Neural-network predictions for materials that may not exist

Formula, Symmetry, Case, Functional, Remark, Result
amorphous As17Ge9Te74, -, -, ML-r²SCAN+D3, a learned potential made the glass, formation energy 0.11 eV/atom
amorphous Ga19In9Se72, -, -, ML-r²SCAN+rVV10, a learned potential made the glass, Young's modulus 23.9 GPa
MnIrRhAs, F-43m, -, ML-HSE06 hybrid DFT, -, predicted band gap 0.00 eV
Cu₂Y₃, "Cmc2₁, no. 36", -, ML-r2SCAN meta-GGA, -, plasma frequency 2.19 eV
P63/mcm Hf5Si3(10-10) on R3m InGaZnO4(11-20), -, -, ML-r²SCAN+rVV10 with HSE06 band edges, this method failed a lab check, electron barrier -0.17 eV
TiAuV, P-3m1, (0001) surface, ML-r2SCAN meta-GGA, -, work function 4.01 eV
Fe₇Si₂W₃(112̄0) surface, "P3m1, no. 156", -, ML-r2SCAN meta-GGA, -, work function 4.42 eV
P2/c MgWO4(010) on I-42d MgGeAs2(110), -, -, ML-r²SCAN+rVV10 with HSE06 band edges, -, valence offset (film less substrate) -3.54 eV
a-(SiO₂)₀.₄₅(HfO₂)₀.₃₉(ZrO₂)₀.₁₆, -, -, ML-r2SCAN meta-GGA, a learned potential made the glass, static dielectric constant 10.4
InLiMg₂Se₄, "I4̄2m, no. 121", -, ML-r²SCAN+rVV10, -, mean lattice thermal conductivity with one isotope of each element at 300 K by the Boltzmann equation in r2SCAN 9.0 W/(m K)
crystalline W₃TiN₄ on HfO₂, -, -, ML-r2SCAN meta-GGA, a learned potential made the glass, unrelaxed work of separation 2.39 J/m²
Sb in Ta at 450 K, -, -, ML-r2SCAN meta-GGA, -, free energy of segregation to grain boundaries -0.75 eV